# Machine-learning estimates for real and hypothetical materials

Crystal	Space group	Theory	Result
La4PtZn2Al	I-4	ML-DFT-r2SCAN	plasma frequency 2.3 eV
Ca8Ta2Pb5S5	Pma2	ML-r2SCAN+rVV10	plasma frequency 2.7 eV
S$_2$Se$_2$TlYb	Fm$\bar{3}$	ML-DFT-r2SCAN	plasma frequency 1.2 eV
Ga$_9$Ir$_3$Ni$_2$	Immm	ML-DFT-r2SCAN	plasma frequency 3.9 eV
Gd2Fe2CP2	C2/m	ML-DFT-r2SCAN	plasma frequency 2.0 eV
TiN	Fm-3m	ML-r2SCAN, from the Fermi surface	mean plasma energy ħω_p 7.9 eV
LaNi$_2$ScSi$_4$	Amm2	ML-DFT-r2SCAN	plasma frequency 4.3 eV
AlIn$_8$Mg$_8$Rh$_3$	P$\bar{4}$2m	ML-DFT-r2SCAN	plasma frequency 4.9 eV
Bi$_2$CuY$_6$	P$\bar{6}$2m	ML-r2SCAN+rVV10	plasma frequency 2.1 eV
Ca$_2$CuGeSi$_2$	Pm	ML-DFT-r2SCAN	plasma frequency 2.9 eV
EuAl2Ge2	I4/mmm	ML-DFT-r2SCAN	plasma frequency 3.0 eV
GeRh$_2$Sr$_2$	C2/c	ML-DFT-r2SCAN	plasma frequency 2.4 eV
La$_{10}$N$_2$S$_3$Sb$_2$	Cm	ML-DFT-r2SCAN	plasma frequency 1.7 eV
InSnZr	Pnma	ML-DFT-r2SCAN	plasma frequency 3.6 eV
P$_3$PdSi$_2$	Imm2	ML-DFT-r2SCAN	plasma frequency 2.8 eV
Au$_6$CoPdPt$_2$Zn$_5$	P1	ML-DFT-r2SCAN	plasma frequency 4.6 eV
ErFe2Si2	I4/mmm	ML-DFT-r2SCAN	plasma frequency 4.1 eV
CaFe$_5$Mn$_7$	Cm	ML-DFT-r2SCAN	plasma frequency 1.7 eV
Al$_3$TaV$_2$	P4/mmm	ML-DFT-r2SCAN	plasma frequency 3.7 eV
Cr$_4$Nb$_4$S$_5$Te$_5$	R3m	ML-DFT-r2SCAN	plasma frequency 1.0 eV
Nb$_3$O$_2$Pt	P4/mmm	ML-DFT-r2SCAN	plasma frequency 5.2 eV
La$_5$Pb$_2$Sn	I4/mcm	ML-DFT-r2SCAN	plasma frequency 1.6 eV
Ca$_2$Ga$_3$PtZn$_4$	P$\bar{4}$m2	ML-DFT-r2SCAN	plasma frequency 5.4 eV
Si$_2$Ti$_2$V	P4/mbm	ML-DFT-r2SCAN	plasma frequency 2.5 eV
Cu$_2$FP	P1	ML-r2SCAN+rVV10	plasma frequency 2.7 eV
HfPdSb$_4$	P4/mmm	ML-DFT-r2SCAN	plasma frequency 4.9 eV
Sr3RhIn3Sn2	P422	ML-DFT-r2SCAN	plasma frequency 3.2 eV
PdRhScZr	F$\bar{4}$3m	ML-DFT-r2SCAN	plasma frequency 5.7 eV
As$_4$BaNi$_6$P$_2$Sr$_2$	Fddd	ML-DFT-r2SCAN	plasma frequency 3.4 eV
Al$_3$Pt$_2$V	P2$_1$/m	ML-DFT-r2SCAN	plasma frequency 3.1 eV
CoGa$_2$Ni$_3$Zr$_3$	C2/m	ML-DFT-r2SCAN	plasma frequency 2.6 eV
MgMnZr$_2$	C2	ML-DFT-r2SCAN	r2SCAN plasma frequency 2.0 eV